# Approximate values from a learned model for known or invented materials (not first-principles results)

Within ML-r2SCAN+rVV10 with HSE06 band edges, monolayer α-In2Se3 (octahedral In down) on PdTe2 (remark: this method failed a lab check) is found to have an n-SBH of -0.30 eV.
Within ML-r2SCAN with HSE06 band edges, an Yb<sub>3</sub>Ge<sub>5</sub>/ZnS (001) Schottky contact (remark: this method failed a lab check) is found to have an n-SBH of 0.72 eV.
Within ML-r2SCAN, monoclinic AgGaOS (P2<sub>1</sub>/c, #14) (remark: without LO-TO splitting) is found to have a highest optical phonon frequency at Γ of 738 cm-1.
AgMg(110) on LaOCl(001) (matlockite structure) was studied in ML-r2SCAN+rVV10 with HSE06 band edges, where its n-SBH equals 1.27 eV.
tetragonal TaTiInSn<sub>6</sub>Hg<sub>3</sub> (I4mm, #107) was studied in ML-r2SCAN, where its unscreened plasma frequency equals 3.49 eV.
Within ML-r2SCAN, a-Ni<sub>44</sub>Hf<sub>33</sub>P<sub>23</sub> (remark: a learned potential made the glass; the modulus is about 15% above a fully relaxed glass's) is found to have a Young's modulus of elasticity of 144 GPa.
Within ML-r2SCAN+rVV10, a neutral selenium monovacancy (V<sub>Se</sub>) in monoclinic Na<sub>3</sub>Sn<sub>2</sub>TaSe<sub>6</sub> (C2/m, #12) (at the Se-rich extreme) is found to have a formation energy of 2.39 eV.
Al0.6875Ga0.3125As0.6875P0.3125/In0.0625Al0.625Ga0.3125As on GaAs(001) was studied in ML-HSE06 + spin-orbit coupling (remark: this method failed a lab check), where its valence band offset of Al<sub>0.6875</sub>Ga<sub>0.3125</sub>As<sub>0.6875</sub>P<sub>0.3125</sub> with respect to In<sub>0.0625</sub>Al<sub>0.625</sub>Ga<sub>0.3125</sub>As equals -0.17 eV.
Within ML-r2SCAN, cubic AgCo<sub>4</sub>Sn (F-43m, #216) is found to have an estimated band-gap energy of 0.00 eV.
P63/mmc InGaO3(11-20) on Pm-3m SrTiO3(100) was studied in ML-r2SCAN+rVV10 with HSE06 band edges, where its valence band offset of InGaO<sub>3</sub> with respect to SrTiO<sub>3</sub> equals -0.46 eV.
1L MoS<sub>2</sub> contacted by Rh (110) was studied in ML-r2SCAN+rVV10, where its energy per unit area to separate the interface into unrelaxed slabs equals 1.90 J/m^2.
Within ML-r2SCAN, trigonal LaGaPoO<sub>6</sub> (P-31c, #163) (remark: without LO-TO splitting) is found to have a highest optical phonon frequency at Γ of 661 cm-1.
Li3Cd2IrO6 (C2/m) was studied in ML-r2SCAN, where its formation enthalpy equals -1.45 eV per atom.
trigonal LaInGaF<sub>6</sub> (P312, #149) was studied in ML-r2SCAN, where its average electron effective mass equals 1.33 mₑ.
Within ML-HSE06 + spin-orbit coupling, the AlAsSb (Sb fraction 0.4375)–InP heterointerface, coherently strained to (001)-oriented GaSb (remark: this method failed a lab check) is found to have a conduction band offset of InP with respect to AlAs<sub>0.5625</sub>Sb<sub>0.4375</sub> of -0.56 eV.
Sr3AlAs3 (Cmce) was studied in ML-r2SCAN, where its r2SCAN-BTE orientationally averaged lattice thermal conductivity at room temperature in the isotopically pure limit equals 1.75 W/(m K).